compound & symmetry & case & functional & work function φ [eV] \\
\hline
BeSiSb2 & P21/c & (011) surface & ML-r²SCAN+rVV10 & 4.66 \\
hexagonal ordered In₀.₇₅Ga₀.₂₅ (101̄2) & P6₃/mmc & - & ML-r2SCAN & 3.98 \\